Estimates, from a fitted model

# ML-estimated band gap [eV]; ML-estimated bulk modulus B [GPa]; ML-estimated volume per atom [Å³]; ML-estimated α_L [10⁻⁶/K]; ML-estimated formation enthalpy [eV/atom]
Ca5NbP5 (Cm) | 1.1 58 23.7 12.5 -1.2
Li₆Cu(SO₅)₂ | 3.4 52 10.38 15.8 -2.0
Ba₂CaIn₂As₄ | 0.71 43 28.7 14.3 -0.9
In₈Te₁₃.₆₁Se₁.₃₉ | 0.9 25 33.6 14.9 -0.36
OP (Fm3̄m, cubic) | 4.3 14 16.28 25.5 -1.4
MgHf₂(PO₅)₂ | 6.6 140 11.96 4.3 -3.2
K₂Tb₂Ti₃O₁₀ | 3.3 130 12.66 10.9 -3.3
HgS₀.₉₅Se₀.₀₅ | 1.2 49 24.6 11.1 -0.25